Surrogate-model predictions

Calculations on cubic Al(110)/orthorhombic Y4C5(100) with estimated r2SCAN+rVV10 yield a separation work of 1.66 J m-2. With estimated r2SCAN+rVV10, we obtain for orthorhombic HfGe2(010)/trigonal Ta2C(0001) a separation work of 4.45 J m-2. With estimated r2SCAN+rVV10, we obtain for hexagonal Be(10-11)/tetragonal CuInSe2(101) (remark: this method failed a lab check: work of separation) a separation work of 1.3 J m-2. With estimated r2SCAN+rVV10, we obtain for cubic HoRh(100)/orthorhombic Pd3S(111) a separation work of 3.5 J m-2. With estimated r2SCAN+rVV10, we obtain for cubic ScAl3(100)/rhombohedral Ba2NF(0001) (remark: this method failed a lab check: work of separation) a separation work of 1.05 J m-2. With estimated r2SCAN+rVV10, we obtain for Fm-3m Pd(111) on I4/mcm Mo5Si3(110) a separation work of 4.72 J m-2. Calculations on cubic YB12(110)/cubic NaBr(110) with estimated r2SCAN+rVV10 (remark: this method failed a lab check: work of separation) yield a separation work of 0.6 J m-2. Calculations on tetragonal Cu2ZnGeS4(001)/cubic AlSb(110) with estimated r2SCAN+rVV10 yield a separation work of 0.45 J m-2. Calculations on a film of Pd(111) on Mo-terminated Mo3Si(001) (A15 structure) with estimated r2SCAN+rVV10 (remark: this method has passed no lab check, and failed one on pairs that react) yield an ideal work of separation (W_sep) of 4.15 J m-2. Calculations on cubic V3Ge(111)/trigonal AgScSe2(10-10) with estimated r2SCAN+rVV10 (remark: this method failed a lab check: work of separation) yield a separation work of 2.46 J m-2. With estimated r2SCAN+rVV10, we obtain for rhombohedral RbHoO2(0001)/orthorhombic SrY2O4(100) a separation work of 1.01 J m-2. Calculations on orthorhombic ScGe(001)/orthorhombic CrB4(101) with estimated r2SCAN+rVV10 yield a separation work of 2.48 J m-2.